According to ML-r2SCAN+rVV10, the NbPd3(112)/AcBr3(10-10) interface (remark: this method failed a lab check) has a work of separation of 0.7 J/m². According to ML-r2SCAN+rVV10, R-3c GaF3(01-12) on Aea2 Si2CN4(100) (remark: this method failed a lab check) has a work of separation of 1.6 J/m². At the ML-r2SCAN+rVV10 level, the In(101)/NiSi(001) interface (remark: this method failed a lab check) shows a work of separation of 1.9 J/m². According to ML-r2SCAN+rVV10, Imma MgB7(011) on R-3m Bi2Te2Se(0001) (remark: this method failed a lab check) has a work of separation of 0.7 J/m². At the ML-r2SCAN+rVV10 level, the SrTe(100)/MgGeAs2(001) interface (remark: this method failed a lab check) shows a work of separation of 0.6 J/m². According to ML-r2SCAN+rVV10, Pm-3m ThRh3(100) on P63/mmc Mg(10-10) (remark: this method failed a lab check) has a work of separation of 4.0 J/m². According to ML-r2SCAN+rVV10, the Er2O2Se(0001)/Ge4P2Se7(0001) (R-3m) interface (remark: this method failed a lab check) has a work of separation of 0.4 J/m². At the ML-r2SCAN+rVV10 level, the HfO2(010) (Pbca)/ε-GaSe(0001) interface (remark: this method failed a lab check) shows a work of separation of 0.3 J/m². At the ML-r2SCAN+rVV10 level, the CuAl(11-2)/Y2SiO5(11-1) interface (remark: this method failed a lab check) shows a work of separation of 1.4 J/m². At the ML-r2SCAN+rVV10 level, the Tc(10-10)/LaRu2(111) interface (remark: this method failed a lab check) shows a work of separation of 3.6 J/m². At the ML-r2SCAN+rVV10 level, the δ-NbN(100)/Cu2MgSiSe4(110) interface (remark: this method failed a lab check) shows a work of separation of 0.8 J/m². According to ML-r2SCAN+rVV10, Fm-3m CdF2(110) on P42/mbc SeO2(100) (remark: this method failed a lab check) has a work of separation of 0.3 J/m². According to ML-r2SCAN+rVV10, the Na2Se(111)/orthorhombic SrZrO3(010) interface (remark: this method failed a lab check) has a work of separation of 1.0 J/m². According to ML-r2SCAN+rVV10, the SiO2(101) (P4_12_12)/BeSe(110) interface (remark: this method failed a lab check) has a work of separation of 1.7 J/m². According to ML-r2SCAN+rVV10, the LaMg3(100)/CuBS2(103) interface (remark: this method failed a lab check) has a work of separation of 1.9 J/m². At the ML-r2SCAN+rVV10 level, P63/mmc NiSb(10-11) on Pm-3m BaZrO3(100), fit 2 (remark: this method failed a lab check) shows a work of separation of 1.4 J/m². According to ML-r2SCAN+rVV10, the Cu2HgSiTe4(001)/Bi2Se3(0001) interface (remark: this method failed a lab check) has a work of separation of 0.4 J/m². At the ML-r2SCAN+rVV10 level, the TaNi3(010)/tetragonal BaTiO3(100) interface (remark: this method failed a lab check) shows a work of separation of 2.7 J/m². According to ML-r2SCAN+rVV10, the hexagonal La(0001)/Mo2N(101) interface (remark: this method failed a lab check) has a work of separation of 3.5 J/m². According to ML-r2SCAN+rVV10, P-3m1 La2O2S(01-11) on F-43m ZnSe(100), fit 2 (remark: this method failed a lab check) has a work of separation of 0.8 J/m². At the ML-r2SCAN+rVV10 level, the LaCu2(10-11)/Si(110) interface, coincidence cell 2 (remark: this method failed a lab check) shows a work of separation of 2.6 J/m². At the ML-r2SCAN+rVV10 level, the Cu3Ge(100)/Ag2SO4(001) interface, coincidence cell 2 (remark: this method failed a lab check) shows a work of separation of 1.1 J/m². At the ML-r2SCAN+rVV10 level, the Ge(110)/LaGaO3(100) interface (remark: this method failed a lab check) shows a work of separation of 1.5 J/m². According to ML-r2SCAN+rVV10, the BaAg2(121)/Li3TaO4(001) interface (remark: this method failed a lab check) has a work of separation of 0.7 J/m². According to ML-r2SCAN+rVV10, the triclinic HfZrO4(101) [baddeleyite (-101)]/Ca2Ga2O5(010) interface (remark: this method failed a lab check) has a work of separation of 2.1 J/m². At the ML-r2SCAN+rVV10 level, the rhombohedral GeTe(11-20)/Ag2SO4(011) interface (remark: this method failed a lab check) shows a work of separation of 0.7 J/m². According to ML-r2SCAN+rVV10, Fm-3m CaSe(100) on F-43m CdTe(110) (remark: this method failed a lab check) has a work of separation of 0.3 J/m². At the ML-r2SCAN+rVV10 level, the TiS3(001)/Cr2O3(0001) interface (remark: this method failed a lab check) shows a work of separation of 0.6 J/m². According to ML-r2SCAN+rVV10, the ZrAl3(001)/Bi4Se3(0001) interface (remark: this method failed a lab check) has a work of separation of 1.4 J/m². According to ML-r2SCAN+rVV10, F-43m SiGe(110) on P42/nmc HfO2(100), fit 2 (remark: this method failed a lab check) has a work of separation of 1.5 J/m². According to ML-r2SCAN+rVV10, the LiGa(110)/cubic CuI(110) interface (remark: this method failed a lab check) has a work of separation of 1.0 J/m². According to ML-r2SCAN+rVV10, the FePt(001)/GeAsSe(001) interface (remark: this method failed a lab check) has a work of separation of 2.0 J/m².